Approximate values: calculated results with some random noise added.

Approximate r2SCAN+rVV10 with HSE06 band edges | the P21/m Bi2In4S9 (001)/P-3m1 BaMg2P2 (0001) interface | valence band offset E_v(Bi2In4S9) − E_v(BaMg2P2) | about -2.14 eV
Approximate HSE06 hybrid DFT predicts the binding energy E_b (> 0 is attractive) for p-type limit, E_F = E_v for Al on Si's site next to Ge on Si's site in β-Si3N4 (P63/m) to be about -0.06 eV.
Approximate HSE06 hybrid DFT predicts the (0 0 1) in-plane migration barrier for Cu migration by the interstitial mechanism in ZnO (P63mc, wurtzite, charge +1) to be about 0.54 eV.
At the approximate r2SCAN meta-GGA level, the barrier to long-range migration in three dimensions for S migration by the interstitial mechanism in AlAs (F-43m, zinc-blende, charge -2) is about 1.5 eV.
System: Si0.65625Ge0.34375/Si0.46875Ge0.53125, (001) orientation, at the in-plane lattice constant of Si; functional: approximate HSE06 + SOC; conduction band offset E_c(Si0.46875Ge0.53125) − E_c(Si0.65625Ge0.34375): -0.24 eV.
For a defect pair of a Zr dopant on a Sc site and H in an interstitial position in cubic O3Sc2 (Ia-3, no. 206), the approximate r2SCAN meta-GGA binding energy E_b (> 0 is attractive) for (Zr_Sc–H_i)⁻² from Zr_Sc⁻¹ + H_i⁻¹ is about -0.16 eV.
Question: For Cu as an interstitial at the interface of Ge on Si(001) (1.69×10¹⁴ per cm²) (remark: another sort of site lies lower), what is the E(impurity at interface) − E(impurity in bulk Ge) in approximate HSE06 hybrid DFT? Answer: -0.37 eV.
The binding energy E_b (> 0 is attractive) for E_F = E_v + E_g/2 for a defect pair of a Be dopant on a Ga site and a S dopant on an As site in CuAu-I ordered As2GaIn (P-4m2, no. 115, modeled as an ordered alloy), according to approximate HSE06 hybrid DFT, is about 0.35 eV.
Result for Ge on (110) Si with Ga substitution for either Ge or Si at the interface (1.59×10¹⁴ atoms/cm²), approximate r2SCAN meta-GGA level, E(impurity at interface) − E(impurity in bulk Ge): about 0.03 eV.
What does approximate r2SCAN with HSE06 band edges give for the n-type Schottky barrier height of CoSi2/GaSb (110) (remark: this method failed a lab check: a barrier's change between two contacts on one III–V crystal; this method failed a lab check: a barrier's change between two nitrides or other such compounds on Si or Ge)? about 0.7 eV.
The approximate HSE06 hybrid DFT number for the ΔE (substituting for Ge in Ge atomic layer 2, relative to the main interface site) of Mg in place of Ge or Si at the interface of Ge on Si(110) (1.59×10¹⁴ per cm²) is 0.01 eV.
The E_seg per defect obtained with approximate r2SCAN (Ansatz, on a learned potential's structure, coarse mesh) for the Cu Σ5(100) twist GB containing a vacancy at the expanded site is -0.60 eV.
The predicted E(impurity at interface) − E(impurity in bulk Ge) for Bi in place of Ge at the interface of GaAs on Ge(001) (1.55×10¹⁴ per cm²), using approximate r2SCAN meta-GGA, is about -0.1 eV.
